Surrogate-model predictions for real and hypothetical materials (not first-principles results):

When In$_{3}$Cs$_{2}$B$_{2}$P$_{3}$H$_{6}$Se$_{10}$ in P-1 is calculated with ML-r2SCAN+rVV10, the effective mass of electrons is 0.9 m0.

We ran ML-r2SCAN+rVV10 with HSE06 band edges on Sn(100) on KBr(001) (rock salt structure) and found that its electron barrier height is 2.7 eV.

When a S-on-Ti antisite defect (STi) in TiFeCs$_{2}$S$_{4}$ in Fddd is calculated with ML-DD-RSH-CAM (remark: further charges may be stable), the (0/-1) charge transition level above the VBM is 1.9 eV.

When 2L-CaAl$_{2}$Te$_{4}$ is calculated with ML-r2SCAN+rVV10 (remark: this method failed a lab check), the work of adhesion is 0.23 J/m^2.

When R-3m PtCoO2(0001) on I-42d CuGaS2(103), fit 2 is calculated with ML-r2SCAN+rVV10 with HSE06 band edges (remark: this method failed a lab check), the electron barrier height is 1.3 eV.

We ran ML-r2SCAN on CuIrMgSm in F-43m and found that its bare plasma frequency ω$_{pl}$ is 5.3 eV.

When IrAgCa$_{2}$O$_{6}$ in P1 is calculated with ML-r2SCAN, the effective mass (holes) is 4 m0.

When a (211)-oriented In$_{3}$Sb$_{3}$Ir$_{2}$Rh$_{2}$ surface in Pm-3m is calculated with ML-r2SCAN+rVV10, the electron work function is 4.5 eV.

We ran an ML model of the study of adsorption in HSE06+D4 (starting from r2SCAN's structures) on a (11-1)-oriented ZrTiO$_{4}$ surface in P2$_{1}$/c and found that its F* adsorption energy ΔE$_{ads}$ (hybrid DFT, HSE06+D4) is 1.2 eV.

When I-4 Ni3P(100) on Pmc21 AlGaN2(100) [wurtzite (11-20)] is calculated with ML-r2SCAN+rVV10 (remark: this method failed a lab check), the interfacial work of separation is 2.3 J/m^2.

We ran ML-r2SCAN+rVV10 on a dilute solid solution of bismuth in As (arsenic) in R-3m and found that its solution energy referenced to the solute's elemental chemical potential is 0.7 eV.

When CrPrLi$_{2}$Sr$_{2}$S$_{4}$O$_{10}$ in P-1 is calculated with ML-r2SCAN, the effective mass (holes) is 8 m0.